Formula & Symmetry & System & Method & Migration barrier [eV] \\
\hline
rhombohedral Li$_4$O$_{12}$Sb$_3$V & R3 & migration of the Li vacancy, ion charge: 1, path: the easiest & ML-HSE06 on a learned potential's paths & 1.2 \\
orthorhombic Ba$_2$In$_3$Si & Fmmm & interstitial In diffusion, path: the easiest & ML-r2SCAN on a learned potential's paths & 0.4 \\
orthorhombic BaF$_4$Ni & Cmc2$_1$ & migration of the Ba vacancy, ion charge: 2, path: the easiest & ML-HSE06 on a learned potential's paths & 1.6 \\
orthorhombic O$_3$SeSr & Pnma & migration of the Sr vacancy, ion charge: 2, path: the easiest & ML-r2SCAN on a learned potential's paths & 1.6 \\
rhombohedral B$_2$S$_3$ & R$\bar{3}$c & migration of the S vacancy, ion charge: -2, path: the easiest & ML-r2SCAN on a learned potential's paths & 1.2 \\
monoclinic Ag$_2$S$_4$ScY & P2/m & interstitial S diffusion, path: the easiest & ML-r2SCAN on a learned potential's paths & 0.4 \\
half-Heusler HfPtSn & - & interstitial Hf diffusion, path: the easiest & ML-r2SCAN on a learned potential's paths & 2.5 \\
Ca2Ge & Fm-3m & Ge migration by the interstitial mechanism, path: the easiest & ML-r2SCAN on a learned potential's paths & 1.0 \\
rhombohedral In$_3$LaS$_6$ & R$\bar{3}$m & migration of the S vacancy, ion charge: -2, path: the easiest & ML-r2SCAN+rVV10 on a learned potential's paths & 0.8 \\
orthorhombic AgBaS$_3$Tb & Cmcm & migration of the Ag vacancy, ion charge: 1, path: the easiest & ML-HSE06 on a learned potential's paths & 1.6 \\
monoclinic K$_2$O$_{11}$Ti$_5$ & C2/m & migration of the Ti vacancy, ion charge: 2, path: the easiest & ML-HSE06 on a learned potential's paths & 1.7 \\
tetragonal CaNPdSi & P4/nmm & interstitial Ca diffusion, path: the easiest & ML-r2SCAN on a learned potential's paths & 0.8 \\
corundum-type In$_2$S$_3$ & - & interstitial S diffusion, path: the easiest & ML-HSE06 on a learned potential's paths & 0.4 \\
hexagonal CdS & P6$_3$mc & migration of the S vacancy, ion charge: -2, path: the easiest & ML-HSE06 on a learned potential's paths & 1.2 \\
triclinic MnO$_{32}$Sc$_7$V$_8$ & P1 & migration of the Mn vacancy, ion charge: 2, path: the easiest & ML-r2SCAN+rVV10 on a learned potential's paths & 2.1 \\
monoclinic Na$_2$SSe$_2$Zr & C2/m & interstitial Na diffusion, ion charge: 1, path: the easiest & ML-HSE06 on a learned potential's paths & 0.4 \\